Output of a DFT surrogate for real and hypothetical materials:

[ML-r2SCAN+rVV10] cubic MgAg(111)/orthorhombic Sr3SiO(010) stack (remark: this method failed a lab check): work of separation W_sep = 1.3 J/m²
[ML-r2SCAN+rVV10] orthorhombic ZrSi(010)/cubic CsH(100) stack (remark: this method failed a lab check): work of separation W_sep = 0.5 J/m²
[ML-r2SCAN+rVV10] Pnma Ni2Si(001) on Pmn21 WTe2(001), fit 2 (remark: this method failed a lab check): work of separation W_sep = 1.0 J/m²
[ML-r2SCAN+rVV10] tetragonal Cr5B3(101)/tetragonal AlInAs2(100) [zincblende (110)] stack, fit 4 (remark: this method failed a lab check): work of separation W_sep = 2.7 J/m²
[ML-r2SCAN+rVV10] trigonal PtSe2(0001)/orthorhombic Nd2S3(101) stack (remark: this method failed a lab check): work of separation W_sep = 0.4 J/m²
[ML-r2SCAN+rVV10] R-3m LiCoO2(10-14) on P4mm PbTiO3(100) (remark: this method failed a lab check): work of separation W_sep = 2.4 J/m²
[ML-r2SCAN+rVV10] cubic RaF2(111)/cubic BeTe(110) stack (remark: this method failed a lab check): work of separation W_sep = 0.7 J/m²
[ML-r2SCAN+rVV10] orthorhombic Zr3AlN(001)/cubic GaN(110) stack (remark: this method failed a lab check): work of separation W_sep = 2.8 J/m²